Calculated results with some random noise added

Within approximate HSE06, the Cl_O-Li_Ga complex in β-Ga2O3 (remark: the host may rearrange around Cl_O–Li_Ga(+2)) is found to have a location of ε(+2/+1) above the valence band edge of 0.63 eV. Within approximate HSE06, S in place of one C atom next to a C_i interstitial in 4H-SiC (remark: S_C–C_i(0) has rearranged away from the named sites; S_C–C_i(-1) has rearranged away from the named sites) is found to have a 0/-1 ionization level above the VBM of 2.87 eV.